amorphous SiCaON (25.5 at.% Si, 16.3 at.% Ca, 40.2 at.% O and 18.1 at.% N) by ML-r2SCAN+rVV10 (remark: a learned potential made the glass) => Young's modulus 98 GPa
amorphous LaAlBaON (21.4 at.% La, 18.3 at.% Al, 4.9 at.% Ba, 37.7 at.% O and 17.8 at.% N) by ML-r2SCAN+rVV10 (remark: a learned potential made the glass) => Young's modulus 84 GPa
amorphous TiSiBON (17.2 at.% Ti, 14.1 at.% Si, 7.8 at.% B, 33.4 at.% O and 27.4 at.% N) by ML-r2SCAN+rVV10 (remark: a learned potential made the glass) => Young's modulus 129 GPa
amorphous Ge19As7Te47Si27 by ML-r2SCAN+rVV10 (remark: a learned potential made the glass) => Young's modulus 25.7 GPa
amorphous Ti–Ni–Hf (45 at.% Ti, 40 at.% Ni and 15 at.% Hf) by ML-r2SCAN (remark: a learned potential made the glass; the modulus is about 15% above a fully relaxed glass's) => Young's modulus 98 GPa
amorphous La45Ti30Zn25 oxide by ML-r2SCAN+rVV10 (remark: a learned potential made the glass) => Young's modulus 91 GPa
amorphous Fe–Ta–Si–C (20 at.% Fe, 19 at.% Ta, 17 at.% Si and 44 at.% C, 2.535 g/cm3) by ML-r2SCAN+rVV10 (remark: a learned potential made the glass) => Young's modulus 226 GPa
amorphous Ga35Hf29Zr25Al11 oxynitride with 34% N by ML-r2SCAN+rVV10 (remark: a learned potential made the glass) => Young's modulus 141 GPa
amorphous HfYAlON (22.5 at.% Hf, 11 at.% Y, 5.9 at.% Al, 41.2 at.% O and 19.4 at.% N) by ML-r2SCAN+rVV10 (remark: a learned potential made the glass) => Young's modulus 141 GPa
amorphous Si₀.₃₄₅C₀.₃₂₈N₀.₃₂₈:H (42 at.% H, 2.327 g/cm3) by ML-r2SCAN+rVV10 (remark: a learned potential made the glass) => Young's modulus 146 GPa
amorphous Ge–As–Se (31 at.% Ge, 25 at.% As and 44 at.% Se) by ML-r2SCAN+rVV10 (remark: a learned potential made the glass) => Young's modulus 24.9 GPa
amorphous lead strontium oxide (Pb₀.₆₅Sr₀.₃₅O) by ML-r2SCAN+rVV10 (remark: a learned potential made the glass) => Young's modulus 34.0 GPa
amorphous Ge13Si9Se73S5 by ML-r2SCAN+rVV10 (remark: a learned potential made the glass) => Young's modulus 12.2 GPa
amorphous AlSiON (27.6 at.% Al, 14.9 at.% Si, 30.5 at.% O and 27.1 at.% N) by ML-r2SCAN+rVV10 (remark: a learned potential made the glass) => Young's modulus 187 GPa
amorphous Zr–Si (87 at.% Zr and 13 at.% Si) by ML-r2SCAN (remark: a learned potential made the glass; the modulus is about 15% above a fully relaxed glass's) => Young's modulus 83 GPa
amorphous S96P4 oxynitride with 9% N by ML-r2SCAN+rVV10 (remark: a learned potential made the glass) => Young's modulus 41.6 GPa
amorphous Ti76Hf24 oxide by ML-r2SCAN+rVV10 (remark: a learned potential made the glass) => Young's modulus 130 GPa
amorphous Ge–Sb–Te–S (39 at.% Ge, 25 at.% Sb, 28 at.% Te and 8 at.% S) by ML-r2SCAN+rVV10 (remark: a learned potential made the glass) => Young's modulus 33.2 GPa
amorphous Co–Fe–P (87 at.% Co, 4 at.% Fe and 9 at.% P) by ML-r2SCAN (remark: a learned potential made the glass; the modulus is about 15% above a fully relaxed glass's) => Young's modulus 157 GPa
amorphous Ni–Ag–N (63 at.% Ni, 9 at.% Ag and 28 at.% N) by ML-r2SCAN (remark: a learned potential made the glass; the modulus is about 15% above a fully relaxed glass's) => Young's modulus 102 GPa
amorphous tantalum titanium zirconium oxide (Ti/(Ta+Ti+Zr) = 0.1, Zr/(Ta+Ti+Zr) = 0.07) by ML-r2SCAN+rVV10 (remark: a learned potential made the glass) => Young's modulus 96 GPa
amorphous Co–Si–C (7 at.% Co, 52 at.% Si and 41 at.% C, 1.547 g/cm3) by ML-r2SCAN+rVV10 (remark: a learned potential made the glass) => Young's modulus 76 GPa
amorphous indium tin magnesium oxide (Sn/(In+Sn+Mg) = 0.25, Mg/(In+Sn+Mg) = 0.1) by ML-r2SCAN+rVV10 (remark: a learned potential made the glass) => Young's modulus 115 GPa
amorphous Si55Se26Mg19 oxide by ML-r2SCAN+rVV10 (remark: a learned potential made the glass) => Young's modulus 58 GPa
amorphous Zn86W9In5 oxide by ML-r2SCAN+rVV10 (remark: a learned potential made the glass) => Young's modulus 86 GPa
amorphous BC (atomic ratio B:C = 50:50, 2.144 g/cm3) by ML-r2SCAN+rVV10 (remark: a learned potential made the glass) => Young's modulus 245 GPa
amorphous Fe–Cu–Zr (52 at.% Fe, 30 at.% Cu and 18 at.% Zr) by ML-r2SCAN (remark: a learned potential made the glass; the modulus is about 15% above a fully relaxed glass's) => Young's modulus 110 GPa
amorphous Ga17Bi2Se72Te9 by ML-r2SCAN+rVV10 (remark: a learned potential made the glass) => Young's modulus 19.1 GPa
amorphous silicon niobium hafnium oxide (Nb/(Si+Nb+Hf) = 0.32, Hf/(Si+Nb+Hf) = 0.17) by ML-r2SCAN+rVV10 (remark: a learned potential made the glass) => Young's modulus 66 GPa
amorphous Al43Si30Y27 oxide by ML-r2SCAN+rVV10 (remark: a learned potential made the glass) => Young's modulus 106 GPa
amorphous LaSiHfON (21.4 at.% La, 13.1 at.% Si, 5.2 at.% Hf, 44.1 at.% O and 16.3 at.% N) by ML-r2SCAN+rVV10 (remark: a learned potential made the glass) => Young's modulus 91 GPa
amorphous SiBON (31.1 at.% Si, 3.5 at.% B, 61.5 at.% O and 3.9 at.% N) by ML-r2SCAN+rVV10 (remark: a learned potential made the glass) => Young's modulus 70 GPa